# Neural-network predictions for materials that may not exist

Calculations on CsNb$_{3}$In$_{3}$Ni$_{6}$SnSb$_{13}$ (Cm) with ML-r²SCAN+rVV10 yield an unscreened plasma frequency of 1.98 eV.
Calculations on Sr$_{2}$Ag$_{3}$Au (Cm) with ML-DFT (r2SCAN) yield an unscreened plasma frequency of 4.23 eV.
With ML-r²SCAN+rVV10 with HSE06 band edges, we obtain for R-3m Ba3V2O8(0001) on P-4m2 CdZnTe2(100) [zincblende (110)] a valence band lineup (Ba$_{3}$V$_{2}$O$_{8}$ measured from CdZnTe$_{2}$) of -0.72 eV.
With ML-r²SCAN+rVV10, we obtain for KAl$_{7}$Ga$_{4}$SnSb$_{10}$P$_{4}$ (P$\bar{1}$) an E$_{f}$ of -0.29 eV per atom.
Calculations on β-K$_{2}$SO$_{4}$(001) grown on hexagonal MoSe$_{2}$(0001) with ML-r²SCAN+rVV10 with HSE06 band edges yield a valence band lineup (K$_{2}$SO$_{4}$ measured from MoSe$_{2}$) of -1.33 eV.
Calculations on tetragonal ZrH$_{2}$(112) on top of tetragonal CdGeAs$_{2}$(110) with ML-r²SCAN+rVV10 with HSE06 band edges (remark: this method failed a lab check) yield an n-type Schottky barrier height of 0.01 eV.
With an ML model of a dielectric-dependent hybrid+SOC, we obtain for SrTi$_{0.5}$Zr$_{0.5}$O$_{3}$/NaSb$_{0.5}$Ta$_{0.5}$O$_{3}$ on a (001) PbHfO$_{3}$ substrate (remark: this method failed a lab check) a valence band lineup (SrZr$_{0.5}$Ti$_{0.5}$O$_{3}$ measured from NaTa$_{0.5}$Sb$_{0.5}$O$_{3}$) of 0.20 eV.
Calculations on niobium in gold at 650 K with ML-DFT (r2SCAN) yield a GB segregation free energy of -0.19 eV.
With ML-DFT (r2SCAN), we obtain for ThHf$_{2}$F$_{12}$ (C2/m) an effective mass of electrons of 9.6 mₑ.
With ML-r²SCAN+rVV10 with HSE06 band edges, we obtain for P42/mnm MgF2(100) on I4/mmm BaO2(001) a valence band lineup (MgF$_{2}$ measured from BaO$_{2}$) of -5.80 eV.
Calculations on the Pb(111)/LiF(001) interface with ML-r²SCAN+rVV10 with HSE06 band edges yield an n-type Schottky barrier height of 6.00 eV.
With an ML model of a dielectric-dependent hybrid+SOC, we obtain for KSbO$_{3}$/SrHfO$_{3}$ on a (001) SrSn$_{0.5}$Ti$_{0.5}$O$_{3}$ substrate (remark: this method failed a lab check) a conduction band lineup (SrHfO$_{3}$ measured from KSbO$_{3}$) of 3.95 eV.
With ML-r²SCAN+rVV10, we obtain for a (131) slab of KAgMgS$_{2}$ (Cccm) a surface energy of 0.52 J m⁻².
With ML-DFT (r2SCAN), we obtain for a-Ti$_{0.48}$Nb$_{0.37}$Sc$_{0.11}$Zr$_{0.04}$O$_{2.13}$ (remark: a learned potential made the glass) a static relative permittivity ε$_{r}$ of 26.8.
With ML-DFT (r2SCAN), we obtain for the (011) surface of Li3Mn(IO3)6 (P-1) an ionization potential of 6.09 eV.
With ML-r²SCAN with hybrid band edges, we obtain for a-Ca$_{2}$Ga$_{2}$O$_{5}$ deposited on Si$_{3}$Ge (remark: a learned potential made the glass; this method failed a lab check) a conduction band lineup (Ca$_{2}$Ga$_{2}$O$_{5}$ measured from Si$_{3}$Ge) of 0.83 eV.
Calculations on the Cu(001)/corundum-type Ga$_{2}$O$_{3}$(01$\bar{1}$2) interface with ML-r²SCAN+rVV10 (remark: this method failed a lab check) yield an interfacial work of separation of 1.52 J m⁻².
With ML-DFT (r2SCAN), we obtain for a V$_{Pm}^{×}$ center in Pm$_{2}$Ni$_{3}$CoGe$_{4}$ (P$\bar{4}$m2) (promethium-rich environment) a defect formation enthalpy ΔH$_{f}$ of 4.65 eV.
With ML-DFT (r2SCAN), we obtain for Li$_{6}$Zn$_{4}$SiAg$_{6}$Ge (C222$_{1}$) an unscreened plasma frequency of 4.59 eV.
With ML-DFT (r2SCAN), we obtain for Zr4TiN4 (P1) an E$_{f}$ of -1.75 eV per atom.
Calculations on LiCd$_{2}$InTe$_{4}$ (I$\bar{4}$) with ML-HSEsol yield a static dielectric constant ε$_{0}$ of 9.4.
With ML-r²SCAN+rVV10, we obtain for a (12$\bar{3}$2) slab of ordered Ba$_{0.2}$Sr$_{0.8}$Te (R$\bar{3}$c) an ionization potential of 4.67 eV.
With ML-DFT (r2SCAN), we obtain for a dilute La solute in Hf (P6/mmm) a solution energy E$_{sol}$ (elemental solute reference) of 1.14 eV.
Calculations on Y$_{15}$Ti$_{6}$Co$_{6}$BiSb$_{4}$ (P1) with ML-DFT (r2SCAN) yield an unscreened plasma frequency of 1.09 eV.